compound & space group & theory & result \\
\hline
CaZnS$_2$O$_8$(20-1) slab & C2/m & ML-r²SCAN & predicted E$_g$(surface) 5.2 eV \\
ordered BeSe$_{0.2}$S$_{0.8}$ & P3m1 & ML-HSE & predicted direct band gap 4.4 eV \\